Estimates, from a fitted model

# ML-estimated band gap [eV]; ML-estimated shear modulus [GPa]; ML-estimated Debye temperature [K]; ML-estimated bulk modulus [GPa]; ML-estimated highest zone-center phonon frequency [cm⁻¹]
Rb$_{4}$Zr$_{2}$Se$_{11}$ = 1.90 11.7 170 20.8 292
La$_{2}$CoSiO$_{6}$ = 2.67 71 463 158 832
B3AlAs4 (space group F-43m) = 1.76 89 552 118 685
Be$_{0.9}$Co$_{0.1}$O = 4.72 118 990 183 1022
NaLaO$_{2}$ = 5.24 43.3 380 78 446
NaLaSe$_{3}$ = 1.77 16.3 198 33.9 234
CuHg$_{2}$Ga$_{0.98}$Al$_{0.02}$S$_{4}$ (space group I-4) = 1.11 24.2 220 67 373
K7Fe3O8 (space group P-1) = 2.38 16.6 305 45.1 645
SrMg$_{2}$AlN$_{2.97}$Sb$_{0.03}$ = 3.08 71 556 113 735
Na$_{2}$Y$_{2}$Ir$_{3}$O$_{10}$ = 0.28 56 377 145 687
Sr5(Gd7O13)2 = 5.13 63 375 117 621
LaInTe$_{3}$ = 0.71 18.1 180 41.7 172
NiSe9 = 1.37 12.4 172 21.2 296
Sr$_{2}$Sb$_{2}$Te$_{3}$O$_{2}$ (space group P2$_{1}$/c) = 1.20 19.5 192 34.6 546
NaZn$_{0.6}$Mg$_{0.4}$VO$_{4}$ (space group Cmcm) = 3.19 40.8 475 81 905
Rb2ErAgS4 (space group Fddd) = 2.39 15.2 198 30.2 360
Mg$_{2}$Ge$_{0.1}$Si$_{0.9}$ (space group Fm-3m) = 0.80 47.7 565 55 286
SrMgZnN2 = 2.17 64 465 99 607
Ti4HgCu3O12 = 1.73 92 513 205 736
BaSe0.94S0.06 = 3.38 23.4 207 41.7 147
Ca$_{2}$NiTeO$_{6}$ = 3.68 68 489 151 743
SrCdSO = 2.76 28.9 276 65 497
Ba$_{2}$As$_{0.44}$Bi$_{1.56}$Se$_{5}$ = 0.97 20.7 187 38.2 215
SiNiO$_{3}$ = 4.65 79 663 141 1001
SmIrO3 = 1.57 74 364 201 636
LiFe$_{0.9}$Sc$_{0.1}$O$_{2}$ = 2.11 72 611 146 658
Al$_{0.75}$MnCrC$_{0.25}$O$_{4}$ = 3.06 75 592 174 964
AgAlGeS$_{4}$ = 3.08 20.2 270 41.9 461
Ca$_{0.8}$Mg$_{0.2}$LiB$_{3}$Se$_{6}$ = 2.70 13.4 212 25.5 888
Te$_{0.97}$O$_{0.03}$ = 0.39 15.7 150 19.6 209
K0.4Rb0.6Cl = 8.18 8.3 187 17.1 152
AgSn$_{0.3}$Sb$_{0.7}$Se$_{2}$ = 0.75 18.1 180 50.1 195